Formula  Functional  Remark  Result
Mg₀.₁₂₅Zn₀.₈₇₅O/In₀.₀₆₂₅Ga₀.₉₃₇₅N, (0001) orientation, at the in-plane lattice constant of AlN  ML-HSE06+SOC  this method failed a lab check  valence band step from In₀.₀₆₂₅Ga₀.₉₃₇₅N to Mg₀.₁₂₅Zn₀.₈₇₅O -0.10 eV
In0.5625Ga0.4375As/GaP on GaSb(001)  ML-HSE06+SOC  this method failed a lab check  valence band step from GaP to In₀.₅₆₂₅Ga₀.₄₃₇₅As -0.02 eV
AlAs0.3125P0.6875/In0.8125Al0.1875As on GaAs(110)  ML-HSE06+SOC  this method failed a lab check  valence band step from In₀.₈₁₂₅Al₀.₁₈₇₅As to AlAs₀.₃₁₂₅P₀.₆₈₇₅ -1.01 eV
CdS/Zn₀.₃₁₂₅Mg₀.₆₈₇₅S₀.₆₂₅Se₀.₃₇₅, (001) orientation, at the in-plane lattice constant of GaAs  ML-HSE06+SOC  this method failed a lab check  valence band step from Zn₀.₃₁₂₅Mg₀.₆₈₇₅S₀.₆₂₅Se₀.₃₇₅ to CdS 0.27 eV
In₀.₂₅Ga₀.₇₅P/InP, (110) orientation, at the in-plane lattice constant of GaAs  ML-HSE06+SOC  this method failed a lab check  valence band step from InP to In₀.₂₅Ga₀.₇₅P -0.20 eV
CdS0.1875Se0.8125/Cd0.4375Zn0.25Mg0.3125Se on AlAs0.77Sb0.23(110)  ML-HSE06+SOC  this method failed a lab check  valence band step from Cd₀.₄₃₇₅Zn₀.₂₅Mg₀.₃₁₂₅Se to CdS₀.₁₈₇₅Se₀.₈₁₂₅ 0.25 eV
GaAs/In₀.₄₃₇₅Ga₀.₅₆₂₅As₀.₈₁₂₅P₀.₁₈₇₅, (110) orientation, at the in-plane lattice constant of InP  ML-HSE06+SOC  this method failed a lab check  valence band step from In₀.₄₃₇₅Ga₀.₅₆₂₅As₀.₈₁₂₅P₀.₁₈₇₅ to GaAs 0.16 eV
In₀.₇₅Al₀.₂₅As/In₀.₆₈₇₅Al₀.₃₁₂₅As₀.₅P₀.₅, (001) orientation, at the in-plane lattice constant of InAs  ML-HSE06+SOC  this method failed a lab check  valence band step from In₀.₆₈₇₅Al₀.₃₁₂₅As₀.₅P₀.₅ to In₀.₇₅Al₀.₂₅As 0.09 eV
In₀.₁₈₇₅Ga₀.₈₁₂₅N/In₀.₀₆₂₅Ga₀.₉₃₇₅N, (0001) orientation, at the in-plane lattice constant of Al₀.₆₂₅Ga₀.₃₇₅N  ML-HSE06+SOC  this method failed a lab check  valence band step from In₀.₀₆₂₅Ga₀.₉₃₇₅N to In₀.₁₈₇₅Ga₀.₈₁₂₅N 0.16 eV
In₀.₁₈₇₅Ga₀.₈₁₂₅As₀.₆₂₅Sb₀.₃₇₅/In₀.₆₈₇₅Al₀.₁₂₅Ga₀.₁₈₇₅As, (001) orientation, at the in-plane lattice constant of InP  ML-HSE06+SOC  this method failed a lab check  valence band step from In₀.₆₈₇₅Al₀.₁₂₅Ga₀.₁₈₇₅As to In₀.₁₈₇₅Ga₀.₈₁₂₅As₀.₆₂₅Sb₀.₃₇₅ 0.38 eV
In₀.₃₁₂₅Ga₀.₆₈₇₅As/Hg₀.₂₅Mg₀.₇₅S, (001) orientation, at the in-plane lattice constant of GaAs  ML-HSE06+SOC  this method failed a lab check  valence band step from Hg₀.₂₅Mg₀.₇₅S to In₀.₃₁₂₅Ga₀.₆₈₇₅As 1.86 eV
In0.5Ga0.5P0.9375Sb0.0625/GaAs0.1875Sb0.8125 on GaSb(001)  ML-HSE06+SOC  this method failed a lab check  valence band step from GaAs₀.₁₈₇₅Sb₀.₈₁₂₅ to In₀.₅Ga₀.₅P₀.₉₃₇₅Sb₀.₀₆₂₅ -0.46 eV
Al₀.₈₁₂₅Ga₀.₁₈₇₅As₀.₀₆₂₅Sb₀.₉₃₇₅/Hg₀.₁₂₅Zn₀.₅₆₂₅Cd₀.₃₁₂₅Se, (001) orientation, at the in-plane lattice constant of Zn₀.₆₂₅Cd₀.₃₇₅Se  ML-HSE06+SOC  this method failed a lab check  valence band step from Hg₀.₁₂₅Zn₀.₅₆₂₅Cd₀.₃₁₂₅Se to Al₀.₈₁₂₅Ga₀.₁₈₇₅As₀.₀₆₂₅Sb₀.₉₃₇₅ 1.35 eV
GaAs₀.₃₁₂₅Sb₀.₆₈₇₅/In₀.₁₂₅Al₀.₈₇₅As₀.₅₆₂₅Sb₀.₄₃₇₅, (001) orientation, at the in-plane lattice constant of InP  ML-HSE06+SOC  this method failed a lab check  valence band step from In₀.₁₂₅Al₀.₈₇₅As₀.₅₆₂₅Sb₀.₄₃₇₅ to GaAs₀.₃₁₂₅Sb₀.₆₈₇₅ 0.61 eV
GaAs₀.₇₅Sb₀.₂₅/GaAs₀.₁₈₇₅P₀.₈₁₂₅, (001) orientation, at the in-plane lattice constant of InP  ML-HSE06+SOC  this method failed a lab check  valence band step from GaAs₀.₁₈₇₅P₀.₈₁₂₅ to GaAs₀.₇₅Sb₀.₂₅ 0.29 eV
GaAs₀.₉₃₇₅P₀.₀₆₂₅/AlAs₀.₆₈₇₅P₀.₃₁₂₅, (001) orientation, at the in-plane lattice constant of GaP  ML-HSE06+SOC  this method failed a lab check  valence band step from AlAs₀.₆₈₇₅P₀.₃₁₂₅ to GaAs₀.₉₃₇₅P₀.₀₆₂₅ 0.77 eV